Surrogate-model predictions

Within ML-r2SCAN+rVV10, SrSiO₃ (111̄) on a Pb₂O₃ (102̄) substrate is found to have an ideal work of separation (W_sep) of 0.73 J/m^2.